Values estimated by a neural network for known or invented materials (not simulated directly).

ML-r²SCAN+U gives CrSnAsO6 [P312] an electron effective mass of 0.36 m_e. ML-r2SCAN predicts that RbIn5S8 [C2/m] has an estimated energy gap of 1.88 eV. ML-r²SCAN+U predicts that CoTi8O16 [P1] has an electron effective mass of 8.9 m_e. ML-r2SCAN predicts that NiTe3Pb2Se9 [R3m] has a rigidity modulus of 11.8 GPa. ML-r²SCAN+rVV10 gives P21/m HfS3(001) on Aem2 Bi2TeO5(100) (remark: this method failed a lab check) an ideal work of separation of 0.29 J m⁻². ML-r2SCAN gives ZrO2 covered by RhMg (remark: a learned potential made the glass) a rigid work of separation of 2.52 J m⁻². ML-r2SCAN predicts that amorphous Co-Fe-B-Hf (31 at.% Fe, 23 at.% B and 14 at.% Hf, balance Co) (remark: a learned potential made the glass) has a gravimetric density of 9.42 g/cm³. ML-r²SCAN+rVV10 gives K2FeSbS5 [P21/m] an estimated energy gap of 0.94 eV. ML-r²SCAN+rVV10 gives SnCl4·2H2O [Pbcn] (remark: without LO-TO splitting) an ω_max(Γ) of 3775 cm^-1. ML-r2SCAN gives Y2Sc7Ni19Ge3 [P2] a plasma frequency ω_p of 1.94 eV. ML-r2SCAN gives amorphous Se-B (47 at.% B, balance Se) (remark: a learned potential made the glass) a low-frequency dielectric constant of 8.2. ML-PBEsol predicts that NiGa3 [P42/mnm] has a resistivity ρ at 300 K of 32.0 μΩ·cm. ML-r2SCAN predicts that the (001) surface of Hf3Zr2Pt2 [C2/m] has an electron work function of 3.66 eV. ML-r2SCAN predicts that In8W7Se15S7 [P-3] has an estimated energy gap of 0.37 eV. ML-r²SCAN+rVV10 with HSE06 band edges gives AcOCl (001) on a Ge (110) substrate a band offset VBM(AcOCl) − VBM(Ge) of -3.19 eV. ML-r²SCAN and HSE06 gives BaZnIrO5 [C2/c] a high-frequency dielectric constant of 6.86. ML-r²SCAN with HSE06's shift gives amorphous Ta57Mg43 oxide (remark: a learned potential made the glass; this method failed a lab check) an estimated optical band gap (Tauc) of 4.91 eV. ML-r2SCAN gives Hf2Ir7 [R-3m] a B_0 of 300 GPa. an ML model of a learned potential predicts that amorphous lanthanum silicon aluminum oxide (La0.6Si0.25Al0.15O1.625) has a specific mass of 5.04 g/cm³. ML-r2SCAN gives Y4C4Te [P-1] a resistivity ρ at 300 K of 93 μΩ·cm. ML-r2SCAN predicts that LaScO3 [Ibca] has a mean linear CTE at 300 K of 8.4 10⁻⁶/K. ML-r2SCAN gives Sc6RuAl2 [P-62m] an estimated energy gap of 0.00 eV. ML-r2SCAN gives Sr and Zn on each other's sites in SrAg2Zn [P63/mmc] (charge: 0) an E_f (close antisite pair) of 2.01 eV. ML-HSE06 + SOC predicts that the AlSb0.6875As0.3125/GaAs heterojunction, pseudomorphic on GaAs(001) (remark: this method failed a lab check) has a band offset CBM(GaAs) − CBM(AlAs0.3125Sb0.6875) of 0.03 eV.